Estimates, from a fitted model

Columns: ML-estimated relative permittivity; ML-estimated total thermal conductivity [W/(m K)]; ML-estimated Young modulus [GPa]; ML-estimated band gap [electron-volts]
KTa$_{0.7}$Nb$_{0.3}$O$_3$ is 430, 6.3, 240, 3.33
SrSiSnO5 is 14.5, 3.00, 140, 5.11
CeLi$_2$O$_8$V$_2$ is 11.3, 2.37, 90, 2.35
Bi$_2$CoMnO$_6$ is 28.8, 1.89, 130, 1.29
LaO$_{12}$Sr$_3$V$_3$ is 11.0, 1.91, 90, 3.27
Fe$_2$Mo$_{2.91}$Cr$_{0.09}$O$_8$ is 15.4, 4.51, 150, 1.04
CuFe$_2$O$_5$Tl$_2$ is 19.4, 3.01, 62, 1.63
BaGe$_3$HfO$_9$ is 9.3, 2.30, 120, 5.16